| Compound | Space group | Case | Method | Energy to exchange two nearby atoms [eV] |
|---|---|---|---|---|
| CoZr₃Sc₃Sb₂ | P-62m | Sb–Sc antisite pair, charge: 0 | ML-DFT (r2SCAN) | 2.4 |
| Hg₃Tl₂Se₄ | C2/c | Tl–Hg antisite pair, charge: 0 | ML-DFT (r2SCAN) | 0.7 |
| Dy5AsS5 | C2/m | As and Dy on each other's sites, charge: 0 | ML-DFT (r2SCAN) | 7.2 |
| Cu₃NaS₂ | R-3m | Na–Cu antisite pair, charge: 0 | ML-r²SCAN+rVV10 | 1.1 |
| Ga₃Sn₂ | P-3m1 | Ga–Sn antisite pair, charge: 0 | ML-DFT (r2SCAN) | 0.1 |
| chalcopyrite MgGeAs₂ | - | Mg–Ge antisite pair, charge: 0 | ML-DFT (r2SCAN) | 1.3 |
| TiTa₁₄S₂ | R-3 | Ti–Ta antisite pair, charge: 0 | ML-DFT (r2SCAN) | -0.3 |
| O₃Pd | Pm-3n | Pd–O antisite pair, charge: 0 | ML-DFT (r2SCAN) | 2.5 |
| TiAgLaO₄ | P4/nmm | Ag–La antisite pair, charge: 0 | ML-DFT (r2SCAN) | 1.4 |
| Sb2Te3 | C2/c | Sb and Te on each other's sites, charge: 0 | ML-r²SCAN+rVV10 | 0.7 |
| AgMg2GaS4 | I-42m | Ag and Mg on each other's sites, charge: 0 | ML-DFT (r2SCAN) | 0.5 |
| CrPuB₄ | Pbam | B–Cr antisite pair, charge: 0 | ML-DFT (r2SCAN) | 4.4 |
| monoclinic Pt₃Si | - | Pt–Si antisite pair, charge: 0 | ML-DFT (r2SCAN) | 2.1 |
| Zr₃O₂N₂I₂ | P-3m1 | N–Zr antisite pair, charge: 0 | ML-DFT (r2SCAN) | 9.0 |
| BAu₂Zn₃ | Cmmm | Au–B antisite pair, charge: 0 | ML-DFT (r2SCAN) | 1.1 |
| Ge₂TeSe₂S | P-1 | Se–S antisite pair, charge: 0 | ML-r²SCAN+rVV10 | 0.0 |
| RuLaTe | Pnma | Te–Ru antisite pair, charge: 0 | ML-DFT (r2SCAN) | 2.3 |
| ZnRuLa | P4/nmm | Ru–Zn antisite pair, charge: 0 | ML-DFT (r2SCAN) | 0.8 |
| GaMgNOF₆ | Ima2 | O–Ga antisite pair, charge: 0 | ML-DFT (r2SCAN) | 4.5 |
| K4Na8Cd3Cl18 | R-3c | Cd and K on each other's sites, charge: 0 | ML-r²SCAN+rVV10 | 1.2 |
| InAuAgZr | F-43m | In–Zr antisite pair, charge: 0 | ML-DFT (r2SCAN) | 1.1 |
| Ga₂Nb₃ZrC₂ | P3m1 | Nb–Zr antisite pair, charge: 0 | ML-DFT (r2SCAN) | -0.1 |
| Zn₂BeP₂ | I-42d | Zn–Be antisite pair, charge: 0 | ML-DFT (r2SCAN) | 0.0 |
| AlHf | Cmcm | Al–Hf antisite pair, charge: 0 | ML-DFT (r2SCAN) | 2.5 |
| In₃W | Pmmn | In–W antisite pair, charge: 0 | ML-DFT (r2SCAN) | 1.8 |
| CdMnCr4S8 | F-43m | Mn and Cd on each other's sites, charge: 0 | ML-r²SCAN+rVV10 | 0.3 |
| In₂RhIr₅B₂ | P4/mbm | In–Rh antisite pair, charge: 0 | ML-DFT (r2SCAN) | 0.7 |
| SnCa₂Te₄ | Pnma | Sn–Ca antisite pair, charge: 0 | ML-r²SCAN+rVV10 | 1.1 |
| PbMg7Zn16S24 | Pm | Pb and S on each other's sites, charge: 0 | ML-r²SCAN+rVV10 | 4.8 |
| CuLu₂LiSe₄ | P2₁/c | Se–Lu antisite pair, charge: 0 | ML-r²SCAN+rVV10 | 5.6 |
| Cd₂GeS₄ | Pnma | Ge–Cd antisite pair, charge: 0 | ML-DFT (r2SCAN) | 1.9 |
| AlInCdS₄ | I-4 | Cd–In antisite pair, charge: 0 | ML-r²SCAN+rVV10 | 0.7 |